Output of a DFT surrogate for known or invented materials:

P63/mmc TaS2(0001) on P63/mmc Sr(0001)
functional: ML-r²SCAN+rVV10
remark: this method failed a lab check
separation work: 2.56 J/m²

P-6m2 WC(10-10) on P63mc GaN(10-10)
functional: ML-r²SCAN+rVV10
remark: this method failed a lab check
separation work: 2.11 J/m²

pyrite CoS2(100)/L10 MnPt(001)
functional: ML-r²SCAN+rVV10
remark: this method failed a lab check
separation work: 2.55 J/m²

fcc Pd(100)/tetragonal FePt(101)
functional: ML-r²SCAN+rVV10
remark: this method failed a lab check
separation work: 4.27 J/m²